Crystal & Space group & Method & Result \\
\hline
La$_{2}$CoRu$_{3}$Al$_{4}$ & #115 & ML-r2SCAN & sunlight absorbed by an opaque piece 40.4 % \\
YMg$_{2}$UTl$_{4}$Cl$_{12}$ & #4 & ML-r2SCAN+U shifted to the HSE06 gap & refractive index at long wavelengths 1.89 \\